# ML estimates for known or invented materials (not simulated directly)

According to ML-DFT (r2SCAN), a (210)-oriented CuY4Ge4 surface [Pnma] has a work function of 3.54 eV. According to ML-DFT (r2SCAN), ThReB4 [Cmmm] has a resistivity ρ at 300 K of 29.3 μΩ cm. According to ML-DFT (r2SCAN), RbTlV2O6 [C2/c] has an estimated band gap of 3.05 eV. According to ML-r2SCAN+rVV10, cubic Pt(111) on monoclinic La2SiO5(010) (remark: this method failed a lab check) has a W_sep of 1.10 J m⁻². At the ML-HSE06 + SOC level, Zn0.625Mg0.375S0.6875Te0.3125/In0.8125Al0.1875As on In0.3125Ga0.6875As(110) (remark: this method failed a lab check) shows a CBM of In0.8125Al0.1875As relative to Zn0.625Mg0.375S0.6875Te0.3125 of -0.51 eV. According to ML-r2SCAN+rVV10, Ba2ScAlTe5 [Cmc2_1] has a m_e* of 0.51 mₑ. At the ML model of a dielectric-dependent hybrid + SOC level, β-AlGaO3/β-Al0.75Ga1.25O3 on β-Al0.5Ga1.5O3(−201) (remark: this method failed a lab check) shows a CBM of β-Al0.75Ga1.25O3 relative to β-AlGaO3 of -0.26 eV. At the ML-r2SCAN+rVV10 with HSE06 band edges level, a hexagonal WS2(0001)/cubic GaN(110) heterostructure shows a VBM of WS2 relative to GaN of 1.02 eV. At the ML-DFT (r2SCAN) level, amorphous SiO2/HfO2 with an oxide layer of 50% Tc and 50% La (remark: a learned potential made the glass; this method failed a lab check; the HfO2 is largely crystalline) shows a V_t shift of -0.450 V. At the ML-r2SCAN+rVV10 with HSE06 band edges level, P212121 KAs(001) on Pm-3m SrTiO3(100) shows a VBM of KAs relative to SrTiO3 of 2.98 eV. At the ML-DFT (r2SCAN) level, RaAlSi5O2N7 [P1] shows a m_e* of 0.47 mₑ. At the ML-r2SCAN+rVV10 level, C22H24N4O4Zn [P-1] shows a m_e* of 8.1 mₑ. At the ML-r2SCAN+rVV10 level, a (111)-oriented K2Se surface [Fm-3m] shows an ionisation energy of 3.48 eV. At the ML-DFT (r2SCAN) level, the HfSi/ZrO2 interface (remark: a learned potential made the glass) shows an unrelaxed work of separation of 2.73 J m⁻². According to ML-r2SCAN+U, Ba2Pb2Mn3O10 [Cmce] has a hole eff. mass of 2.50 mₑ. At the ML-r2SCAN+rVV10 level, Ag3PuI8 [R-3m] shows an estimated band gap of 0.00 eV.